Output of a DFT surrogate for materials that may not exist (not simulated directly):

compound	space group	theory	remark	result
Y2BiAu3	P4mm, tetragonal	ML-DFT (r2SCAN)	-	C44 27.2 GPa
NpHBr2	P63/mmc	ML-r2SCAN+rVV10	-	n-type DOS effective mass 17.1 mₑ
TaAs	I41md, tetragonal	ML-DFT (r2SCAN)	-	ratio of absorption cross-section to particle volume for a small sphere suspended in water at wavelengths of 400 to 700 nm 10.5 μm²/μm³
a-Ca77Nb15B5Mg3	-	ML-DFT (r2SCAN)	a learned potential made the glass	mean bond distance 3.559 angstrom
Ir2PdO6	P42/mnm, tetragonal	ML-r2SCAN+U	-	maximum sphere-projected spin moment 0.40 Bohr magnetons
Y3Si4GePdRh6	C2/m, monoclinic	ML-DFT (r2SCAN)	-	ε_2 at 5 eV excluding the intraband (Drude) term 7.70
PaFe4P12	Im-3, cubic	ML-r2SCAN+rVV10	-	vibrational Helmholtz free energy at 298 K 35 meV/atom
Rb2KLaCl6	P21/c	ML-r2SCAN+SOC	-	r2SCAN gap with SOC 5.48 eV